Estimates, from a fitted model

For each compound: ML-estimated volume per atom V₀ [Å³]; ML-estimated rigidity modulus [GPa]; ML-estimated highest phonon frequency [wavenumbers]; ML-estimated melting temperature [kelvin]
Cr2SrP2 (I4/mmm) = 18.1 40.5 371 1703
Bi18Zn4Ba21 = 40 16.2 154 1338
LaS2BRu2 = 16.7 59 697 1745
La0.5Pr0.5Cu1.25N2 = 13.7 62 705 1444
Ga3SmK3B12S12Cl = 20 18.8 1160 1177
LiGd2IrO6 = 11.7 52 691 1707
K12MgCu2Ge4Se16 = 29 10.5 340 961
Cs2Mn3Na12O18 = 14.5 19.0 764 943